# A fitted model's guesses

Task: estimate the ML model of the study of adsorption in HSE06+D4 (starting from r2SCAN's structures) result for a (11-20) slab of CdIn4As4Te [R3m].
Answer: HSE06+D4 adsorption energy of oxygen 1.33 eV

Task: estimate the ML-r2SCAN+rVV10 with HSE06 band edges result for Ti(0001) on β-YF3-structured YF3(111).
Answer: n-type barrier height 3.09 eV

Task: estimate the ML-HSE06+D3 result for LuMgSbS4 [Pc].
Answer: predicted E_g 2.10 eV

Task: estimate the ML-r2SCAN+D3 result for amorphous As22Sb10Si9Se39S20 (remark: a learned potential made the glass).
Answer: ΔE_f -0.20 eV/atom

Task: estimate the ML-HSE06 result for amorphous (La2O3)0.462(SiO2)0.485(Al2O3)0.053 (remark: a learned potential made the glass).
Answer: predicted electronic gap counting tail states 5.47 eV

Q: What does ML-r²SCAN give for AsP4O12 [P21]?
A: The m_h* is 9.8 mₑ.

Task: estimate the ML-r2SCAN+rVV10 with HSE06 band edges result for Fm-3m LiI(100) on Fm-3m Cs2TeBr6(111).
Answer: VBO (LiI − Cs2TeBr6) 0.51 eV

Task: estimate the ML-r²SCAN result for crystalline Ni3Al on amorphous Al2O3 (remark: a learned potential made the glass; this method failed a lab check).
Answer: Φ_m,eff 4.62 eV